crystal; symmetry; system; method; remark; result
Sn0.09375Ge0.90625/Ge0.09375Si0.90625 heterojunction grown on Si0.6875Ge0.3125(001); -; -; ML-HSE06 + spin-orbit coupling; this method failed a lab check; conduction band step from Ge0.90625Sn0.09375 to Si0.90625Ge0.09375 -0.42 eV
Al3Au2Co5; #166; (10-110) surface; an ML model of the study of adsorption in HSE06 (starting from r2SCAN's structures); -; ΔE_H* (HSE06) -0.70 eV
AlInIr2Pd13Pt3; #123; -; ML-r2SCAN; -; electrical resistivity at 300 K 24.2 uOhm cm
Ni8PtB2; C2/m; Pt migration by the interstitial mechanism, path: the easiest; ML-r2SCAN on a learned potential's paths; -; diffusion barrier 0.73 eV
Cu3Au(111)/Hf-terminated SrHfO3(101) interface; -; -; ML-r2SCAN+rVV10 with HSE06 band edges; -; Φ_Bn 2.77 eV
Rh2PBi; Pmn21; -; ML-r2SCAN; -; incompressibility 149 GPa
CaGeO3; #148; (10-14) surface, from the bulk band edges; ML-r2SCAN; -; ionization potential (IP) 7.03 eV
ZnTe0.125S0.875/InP0.8125As0.1875 heterojunction grown on InP(001); -; -; ML-HSE06 + spin-orbit coupling; this method failed a lab check; valence band step from InAs0.1875P0.8125 to ZnS0.875Te0.125 -0.27 eV
CoO6SeSn; #163; at 300 K; ML-r2SCAN+U; -; k_L (no isotope scattering) 10.4 W m⁻¹ K⁻¹
Bi5Br3Cl2Ge5O15; #1; -; ML-r2SCAN+rVV10; -; predicted band gap 3.18 eV
C10La4N2YZr8; #35; -; ML-r2SCAN; -; incompressibility 162 GPa
Hf2NbO8Sc; #71; (010) surface; ML-r2SCAN; -; ionization potential (IP) 7.60 eV
Mo3In/ZrO2; -; -; ML-r2SCAN; "a learned potential made the glass; this method failed a lab check"; metal gate effective work function 4.06 eV
Ca3Ga8Mg3; #71; -; ML-r2SCAN; -; predicted band gap 0.00 eV
Ti3Se4(11-20) (P6_3/m)/ZrO2(110) (Fm-3m) interface; -; -; ML-r2SCAN+rVV10 with HSE06 band edges; this method failed a lab check; Φ_Bn 0.96 eV
Cu2Te2SeS; P-43m; -; ML-r2SCAN+rVV10; -; incompressibility 65 GPa
KBiTe2; P-1; -; ML-r2SCAN; -; conduction-band effective mass 0.32 m₀
amorphous Si67Al16Co17 oxide; -; -; ML-r2SCAN+rVV10; a learned potential made the glass; dens. 2.60 g/cm³
Ga2N3Sc; #31; -; ML-r2SCAN; -; predicted band gap 2.43 eV
SrH2(100) (Pnma)/NiSi2(110) (Fm-3m); -; -; ML-r2SCAN+rVV10; this method failed a lab check; work per unit area to separate the interface into two free surfaces 1.50 J/m^2
Be4Pt2Sr; #136; -; ML-r2SCAN; -; predicted band gap 0.00 eV
Na3Tl2I5; R-3m; -; ML-r2SCAN+rVV10; -; predicted band gap 3.11 eV
SmThSc6Cr9Ge14; I-42m; (110) surface; ML-r2SCAN; -; specific surface energy 1.37 J/m^2
AsLi3NaP15; #46; -; ML-r2SCAN+rVV10; -; formation energy from the elements -0.27 eV/atom